Rough figures, taken from calculations and perturbed at random.

Approximate HSE06+SOC puts the valence-band offset (InP minus In<sub>0.4375</sub>Al<sub>0.4375</sub>Ga<sub>0.125</sub>As) for InP/In<sub>0.4375</sub>Al<sub>0.4375</sub>Ga<sub>0.125</sub>As, coherently strained to (001)-oriented InP at -0.22 eV.
Method: approximate HSE06+SOC; property: valence-band offset (Hg<sub>0.6875</sub>Cd<sub>0.3125</sub>S minus Hg<sub>0.5</sub>Zn<sub>0.5</sub>Se); structure: Hg0.6875Cd0.3125S/Hg0.5Zn0.5Se on InP(001); value: about -0.3 eV.
We report the approximate dielectric-dependent hybrid+SOC valence-band offset (K<sub>0.5</sub>Ag<sub>0.5</sub>TaO<sub>3</sub> minus La<sub>0.5</sub>Bi<sub>0.5</sub>GaO<sub>3</sub>) for K0.5Ag0.5TaO3/La0.5Bi0.5GaO3 on K0.5Ag0.5TaO3(001) as -0.2 eV.
Property: valence-band offset (In<sub>0.25</sub>Al<sub>0.75</sub>As<sub>0.1875</sub>P<sub>0.8125</sub> minus AlAs<sub>0.3125</sub>P<sub>0.6875</sub>); system: In<sub>0.25</sub>Al<sub>0.75</sub>As<sub>0.1875</sub>P<sub>0.8125</sub>/AlP<sub>0.6875</sub>As<sub>0.3125</sub>, coherently strained to (110)-oriented GaAs; approximate HSE06+SOC value: 0.04 eV.
